Estimates for ideal, clean interfaces

{"compound": "rhombohedral B13C2(01-12)/hexagonal PdTe(10-10)", "method": "ML-predicted r2SCAN+rVV10", "work of separation W_sep [J/m2]": 2}
{"compound": "tetragonal CoSn2(101)/cubic ZrRu(111)", "method": "ML-predicted r2SCAN+rVV10", "work of separation W_sep [J/m2]": 3.5}
{"compound": "orthorhombic Sr3SiO(100)/cubic ZnSe(110)", "method": "ML-predicted r2SCAN+rVV10", "work of separation W_sep [J/m2]": 1.3}
{"compound": "Pm-3m PrB6(111) on Fd-3m Si(111)", "method": "ML-predicted r2SCAN+rVV10", "remark": "this method failed a lab check: work of separation", "work of separation W_sep [J/m2]": 2}
{"compound": "cubic Cu15Si4(100)/cubic CoSi(100)", "method": "ML-predicted r2SCAN+rVV10", "work of separation W_sep [J/m2]": 2.9}
{"compound": "Fe(110)–Ti-terminated Ti3AlC2(0001) interface", "method": "ML-predicted r2SCAN+rVV10", "remark": "this method has passed no lab check, and failed one on pairs that react", "work of separation W_sep [J/m2]": 4.7}
{"compound": "trigonal Ti3O(10-10)/tetragonal FePt(101)", "method": "ML-predicted r2SCAN+rVV10", "work of separation W_sep [J/m2]": 3.9}
{"compound": "orthorhombic V2C(110)/cubic Mo3Ga(100)", "method": "ML-predicted r2SCAN+rVV10", "work of separation W_sep [J/m2]": 5.2}
{"compound": "P213 CoSi(110) on R-3m RbPrSe2(10-14)", "method": "ML-predicted r2SCAN+rVV10", "remark": "this method failed a lab check: work of separation", "work of separation W_sep [J/m2]": 0.9}
{"compound": "hexagonal Ti2GaC(0001)/trigonal La2O3(01-11)", "method": "ML-predicted r2SCAN+rVV10", "remark": "this method failed a lab check: work of separation", "work of separation W_sep [J/m2]": 1.8}
{"compound": "tetragonal TaMoN(001)/orthorhombic PdGe(111)", "method": "ML-predicted r2SCAN+rVV10", "work of separation W_sep [J/m2]": 1.7}
{"compound": "Cmcm VB(010) on Pnma PbBr2(100)", "method": "ML-predicted r2SCAN+rVV10", "remark": "this method failed a lab check: work of separation", "work of separation W_sep [J/m2]": 1.2}
{"compound": "cubic ZrRu(100)/orthorhombic PtGe(011)", "method": "ML-predicted r2SCAN+rVV10", "work of separation W_sep [J/m2]": 3.4}
{"compound": "cubic CsBr(110)/tetragonal Cu2HgSiTe4(110)", "method": "ML-predicted r2SCAN+rVV10", "work of separation W_sep [J/m2]": 0.4}
{"compound": "tetragonal WSi2(001)/hexagonal CdSe(10-10)", "method": "ML-predicted r2SCAN+rVV10", "remark": "this method failed a lab check: work of separation", "work of separation W_sep [J/m2]": 1}
{"compound": "cubic PtAl(110)/orthorhombic Cu3Al(100)", "method": "ML-predicted r2SCAN+rVV10", "work of separation W_sep [J/m2]": 3}